1. InAsF6 (space group R-3), (12-32) surface: ML-r2SCAN+rVV10 surface energy per unit area 0.19 J/m²
2. copper gold germanide Cu5AuGe (space group #65), (1 3 1) face: ML-r²SCAN surface energy per unit area 1.20 J/m²
3. barium copper sulfide BaCu4S4 (space group #87), (1 1 0) face: ML-r²SCAN surface energy per unit area 0.46 J/m²
4. HfTi6Mn8Al (space group Pm-3m), (210) surface: ML-r²SCAN surface energy per unit area 1.90 J/m²